Estimates for ideal, clean interfaces

With ML-predicted r2SCAN+rVV10, we obtain for P-3m1 SiTe2(0001) on P-3m1 AgScSe2(10-10) (remark: this method failed a lab check: work of separation) an ideal work of separation (W$_{sep}$) of 0.3 J/m^2.
Calculations on R32 Ni3Se2(11-20) on P-4m2 AlGaAs2(001) [zincblende (100)] with ML-predicted r2SCAN+rVV10 (remark: this method failed a lab check: work of separation) yield an ideal work of separation (W$_{sep}$) of 2 J/m^2.
Calculations on Ti$_{3}$AlC$_{2}$(0001)/BiI$_{3}$(01$\bar{1}$2) with ML-predicted r2SCAN+rVV10 (remark: this method failed a lab check: work of separation) yield an ideal work of separation (W$_{sep}$) of 2.5 J/m^2.
Calculations on V$_{2}$AlC(0001)/Nb$_{3}$Si$_{2}$(111) with ML-predicted r2SCAN+rVV10 yield an ideal work of separation (W$_{sep}$) of 4.7 J/m^2.
Calculations on SrHg(110)/Ba$_{2}$MgWO$_{6}$(100) with ML-predicted r2SCAN+rVV10 (remark: this method failed a lab check: work of separation) yield an ideal work of separation (W$_{sep}$) of 1.5 J/m^2.
Calculations on the interface between Cu$_{3}$Au(111) and LiYF$_{4}$(101) with ML-predicted r2SCAN+rVV10 (remark: this method failed a lab check: a work of adhesion's change between two substrates) yield a separation work of 0.4 J/m^2.
Calculations on Cu$_{3}$Al(001)/ScSb(100) with ML-predicted r2SCAN+rVV10 yield an ideal work of separation (W$_{sep}$) of 1.8 J/m^2.
Calculations on TiGe$_{2}$(010)/Zr$_{3}$Al$_{3}$C$_{5}$(0001) with ML-predicted r2SCAN+rVV10 yield an ideal work of separation (W$_{sep}$) of 2.1 J/m^2.
With ML-predicted r2SCAN+rVV10, we obtain for TiAl(001)/Ho$_{2}$O$_{2}$Se(0001) (remark: this method failed a lab check: work of separation) an ideal work of separation (W$_{sep}$) of 2.3 J/m^2.
Calculations on Ti$_{5}$Si$_{4}$(101)/BiPO$_{4}$(10$\bar{1}$0) with ML-predicted r2SCAN+rVV10 (remark: this method failed a lab check: work of separation) yield an ideal work of separation (W$_{sep}$) of 1.8 J/m^2.
With ML-predicted r2SCAN+rVV10, we obtain for Dy(10$\bar{1}$0)/ZnAl$_{2}$O$_{4}$(100) (remark: this method failed a lab check: work of separation) an ideal work of separation (W$_{sep}$) of 3.6 J/m^2.
With ML-predicted r2SCAN+rVV10, we obtain for the interface between CuZn(110) and Mo-terminated MoB$_{2}$(0001) (remark: this method has passed no lab check, and failed one on pairs that react) a separation work of 3.9 J/m^2.
Calculations on Cu$_{3}$Al(001)/BaSnO$_{3}$(100) with ML-predicted r2SCAN+rVV10 (remark: this method failed a lab check: work of separation) yield an ideal work of separation (W$_{sep}$) of 2.1 J/m^2.
Calculations on Zn(0001)/HfMo$_{2}$(110) with ML-predicted r2SCAN+rVV10 yield an ideal work of separation (W$_{sep}$) of 3.4 J/m^2.
With ML-predicted r2SCAN+rVV10, we obtain for ZrMo$_{2}$(110)/AgAlTe$_{2}$(110) (remark: this method failed a lab check: work of separation) an ideal work of separation (W$_{sep}$) of 2.4 J/m^2.
Calculations on P63/mcm Sc5Ge3(10-10) on Im-3m W(111) with ML-predicted r2SCAN+rVV10 yield an ideal work of separation (W$_{sep}$) of 4 J/m^2.
With ML-predicted r2SCAN+rVV10, we obtain for the interface between K(110) and Sn-terminated SrSnO$_{3}$(010) (remark: this method failed a lab check: a work of adhesion's change between two substrates) a separation work of 1.6 J/m^2.
Calculations on NdScO$_{3}$(101)/ZnCr$_{2}$O$_{4}$(100) with ML-predicted r2SCAN+rVV10 yield an ideal work of separation (W$_{sep}$) of 2.7 J/m^2.
With ML-predicted r2SCAN+rVV10, we obtain for KMgH$_{3}$(110)/ZnF$_{2}$(100) an ideal work of separation (W$_{sep}$) of 1.8 J/m^2.
With ML-predicted r2SCAN+rVV10, we obtain for MoP(10$\bar{1}$0)/TaON(11$\bar{1}$) (remark: this method failed a lab check: work of separation) an ideal work of separation (W$_{sep}$) of 1.4 J/m^2.
With ML-predicted r2SCAN+rVV10, we obtain for Pm-3m TaIr3(110) on Pm-3n Mo3Ge(110) an ideal work of separation (W$_{sep}$) of 6.2 J/m^2.
Calculations on Ir$_{3}$Ge$_{7}$(110)/LaYO$_{3}$(001) with ML-predicted r2SCAN+rVV10 (remark: this method failed a lab check: work of separation) yield an ideal work of separation (W$_{sep}$) of 1.8 J/m^2.
Calculations on Ni(001) on PtSi(111) (MnP structure) with ML-predicted r2SCAN+rVV10 (remark: this method has passed no lab check, and failed one on pairs that react) yield a separation work of 3.8 J/m^2.
With ML-predicted r2SCAN+rVV10, we obtain for MoGe$_{2}$(100)/BiSe$_{2}$(10$\bar{1}$) (remark: this method failed a lab check: work of separation) an ideal work of separation (W$_{sep}$) of 1.6 J/m^2.
With ML-predicted r2SCAN+rVV10, we obtain for WSi$_{2}$(101)/In(101) an ideal work of separation (W$_{sep}$) of 1.6 J/m^2.
With ML-predicted r2SCAN+rVV10, we obtain for Fm-3m ZrN(100) on Fm-3m Mg2Sn(110) (remark: this method failed a lab check: work of separation) an ideal work of separation (W$_{sep}$) of 1.2 J/m^2.
Calculations on ThOSe(001)/La$_{2}$O$_{2}$Se(01$\bar{1}$1) with ML-predicted r2SCAN+rVV10 yield an ideal work of separation (W$_{sep}$) of 0.6 J/m^2.
With ML-predicted r2SCAN+rVV10, we obtain for P-3m1 ThCu2P2(10-11) on Pnnm Bi2O2S(021) an ideal work of separation (W$_{sep}$) of 1.5 J/m^2.
With ML-predicted r2SCAN+rVV10, we obtain for TiRu(100)/TiSi$_{2}$(021) (Cmcm) an ideal work of separation (W$_{sep}$) of 4.5 J/m^2.
Calculations on the interface between Nb(110) and Mo-terminated Mo$_{3}$Si(001) with ML-predicted r2SCAN+rVV10 (remark: this method has passed no lab check, and failed one on pairs that react) yield a separation work of 4.3 J/m^2.
Calculations on F-43m NiMnSb(110) on I-42d ZnSnP2(110) with ML-predicted r2SCAN+rVV10 (remark: this method failed a lab check: work of separation) yield an ideal work of separation (W$_{sep}$) of 1.9 J/m^2.
Calculations on TaN(10$\bar{1}$1) (P$\bar{6}$m2)/Li$_{3}$Sb(110) with ML-predicted r2SCAN+rVV10 (remark: this method failed a lab check: work of separation) yield an ideal work of separation (W$_{sep}$) of 2 J/m^2.